Q: What does ML-r2SCAN with hybrid band edges give for amorphous Hf0.8Al0.2O1.9 on GaAs (remark: a learned potential made the glass; this method failed a lab check)?
A: The electron barrier is 2.18 eV.

Task: estimate the ML-r2SCAN with hybrid band edges result for amorphous Si<sub>0.8</sub>Y<sub>0.2</sub>O<sub>1.38</sub>N<sub>0.35</sub> in contact with SiGe (remark: a learned potential made the glass; this method failed a lab check).
Answer: electron barrier 2.76 eV

Q: What does ML-r2SCAN with hybrid band edges give for amorphous Ga0.6Zr0.4O1.46N0.16 on monolayer WS2 (remark: a learned potential made the glass; this method failed a lab check)?
A: The electron barrier is 0.93 eV.

Task: estimate the ML-r2SCAN with hybrid band edges result for amorphous Ge<sub>0.6</sub>Hf<sub>0.4</sub>O<sub>1.22</sub>N<sub>0.52</sub> in contact with GaN (remark: a learned potential made the glass; this method failed a lab check).
Answer: electron barrier 1.13 eV

Task: estimate the ML-r2SCAN with hybrid band edges result for amorphous Al0.9Sn0.1O1.55 on monolayer MoS2 (remark: a learned potential made the glass; this method failed a lab check).
Answer: electron barrier 1.28 eV

Q: What does ML-r2SCAN with hybrid band edges give for amorphous Nb<sub>0.7</sub>Al<sub>0.3</sub>O<sub>2.2</sub> in contact with 4H-SiC (remark: a learned potential made the glass; this method failed a lab check)?
A: The electron barrier is -0.09 eV.

Task: estimate the ML-r2SCAN with hybrid band edges result for amorphous Ho<sub>0.8</sub>Ge<sub>0.2</sub>O<sub>1.16</sub>N<sub>0.29</sub> in contact with GaN (remark: a learned potential made the glass; this method failed a lab check; 4f levels left out).
Answer: electron barrier 1.18 eV

Task: estimate the ML-r2SCAN with hybrid band edges result for amorphous Ca<sub>2</sub>Ta<sub>2</sub>O<sub>7</sub> in contact with GaN (remark: a learned potential made the glass; this method failed a lab check).
Answer: electron barrier 1.82 eV

Task: estimate the ML-r2SCAN with hybrid band edges result for amorphous BTmO3 on 4H-SiC (remark: a learned potential made the glass; this method failed a lab check; 4f levels left out).
Answer: electron barrier 1.42 eV

Task: estimate the ML-r2SCAN with hybrid band edges result for amorphous Nb<sub>0.6</sub>Si<sub>0.4</sub>O<sub>2.3</sub> in contact with single-layer WS<sub>2</sub> (remark: a learned potential made the glass; this method failed a lab check).
Answer: electron barrier 0.22 eV

Task: estimate the ML-r2SCAN with hybrid band edges result for amorphous N0.6Mg0.4O1.9 on Si (remark: a learned potential made the glass; this method failed a lab check).
Answer: electron barrier 1.80 eV

Task: estimate the ML-r2SCAN with hybrid band edges result for amorphous Sm0.8Si0.2O1.6 on Si (remark: a learned potential made the glass; this method failed a lab check; 4f levels left out).
Answer: electron barrier 1.94 eV

Task: estimate the ML-r2SCAN with hybrid band edges result for amorphous NbO<sub>2.14</sub>N<sub>0.24</sub> in contact with Ge (remark: a learned potential made the glass; this method failed a lab check).
Answer: electron barrier 0.88 eV

Q: What does ML-r2SCAN with hybrid band edges give for amorphous Sc<sub>0.6</sub>Si<sub>0.4</sub>O<sub>1.7</sub> in contact with single-layer MoS<sub>2</sub> (remark: a learned potential made the glass; this method failed a lab check)?
A: The electron barrier is 2.65 eV.

Task: estimate the ML-r2SCAN with hybrid band edges result for amorphous TbO<sub>0.91</sub>N<sub>0.39</sub> in contact with GaN (remark: a learned potential made the glass; this method failed a lab check; 4f levels left out).
Answer: electron barrier 0.71 eV

Task: estimate the ML-r2SCAN with hybrid band edges result for amorphous Si<sub>0.6</sub>Be<sub>0.4</sub>O<sub>1.6</sub> in contact with single-layer WSe<sub>2</sub> (remark: a learned potential made the glass; this method failed a lab check).
Answer: electron barrier 2.33 eV

Q: What does ML-r2SCAN with hybrid band edges give for amorphous Sn0.9Mg0.1O1.9 on 4H-SiC (remark: a learned potential made the glass; this method failed a lab check)?
A: The electron barrier is -1.85 eV.

Q: What does ML-r2SCAN with hybrid band edges give for amorphous Ga2Mg2O5 on 4H-SiC (remark: a learned potential made the glass; this method failed a lab check)?
A: The electron barrier is -0.59 eV.

Q: What does ML-r2SCAN with hybrid band edges give for amorphous TbO<sub>0.6</sub>N<sub>0.6</sub> in contact with single-layer MoTe<sub>2</sub> (remark: a learned potential made the glass; this method failed a lab check; 4f levels left out)?
A: The electron barrier is 1.64 eV.

Task: estimate the ML-r2SCAN with hybrid band edges result for amorphous Ge<sub>0.8</sub>Zn<sub>0.2</sub>O<sub>1.8</sub> in contact with single-layer WS<sub>2</sub> (remark: a learned potential made the glass; this method failed a lab check).
Answer: electron barrier 0.10 eV

Q: What does ML-r2SCAN with hybrid band edges give for amorphous TiO<sub>1.71</sub>N<sub>0.19</sub> in contact with GaN (remark: a learned potential made the glass; this method failed a lab check)?
A: The electron barrier is 0.39 eV.

Task: estimate the ML-r2SCAN with hybrid band edges result for amorphous Si<sub>0.9</sub>Zn<sub>0.1</sub>O<sub>1.9</sub> in contact with GaN (remark: a learned potential made the glass; this method failed a lab check).
Answer: electron barrier 3.44 eV

Q: What does ML-r2SCAN with hybrid band edges give for amorphous Al<sub>0.7</sub>Ga<sub>0.3</sub>O<sub>1.5</sub> in contact with Si<sub>3</sub>Ge (remark: a learned potential made the glass; this method failed a lab check)?
A: The electron barrier is 0.95 eV.

Q: What does ML-r2SCAN with hybrid band edges give for amorphous Nb0.7Mg0.3O2.05 on monolayer MoS2 (remark: a learned potential made the glass; this method failed a lab check)?
A: The electron barrier is 1.05 eV.